Estimated by a model fitted to DFT

Within ML-r²SCAN+rVV10, P63/mmc Ti2InN(10-10) on R-3m PdCoO2(01-12) is found to have a work of separation (WoS) of 2.18 J m⁻². LiTl (110) on a Ni$_2$Ge (100) substrate was studied in ML-r²SCAN+rVV10, where its work of separation (WoS) equals 1.82 J m⁻². Within ML-r²SCAN+rVV10, Fd-3m YRh2(111) on Pm-3m NbIr3(100) is found to have a work of separation (WoS) of 4.56 J m⁻². DyH$_2$ (111) on a PdSi (111) substrate was studied in ML-r²SCAN+rVV10, where its work of separation (WoS) equals 2.22 J m⁻². the La (111)/SiC (110) (zinc blende structure) interface was studied in ML-r²SCAN+rVV10 (remark: this method failed its lab check), where its interfacial cleavage energy equals 2.95 J m⁻². P63/mmc AuSn(0001) on P2/c YTaO4(010) was studied in ML-r²SCAN+rVV10 (remark: this method failed a lab check: work of separation), where its work of separation (WoS) equals 0.4 J m⁻². Ru (0001) on a Lu (10-10) substrate was studied in ML-r²SCAN+rVV10, where its work of separation (WoS) equals 4.27 J m⁻². Within ML-r²SCAN+rVV10, Fm-3m Xe(111) on P-62m CaAgAs(10-10) is found to have a work of separation (WoS) of 0.26 J m⁻².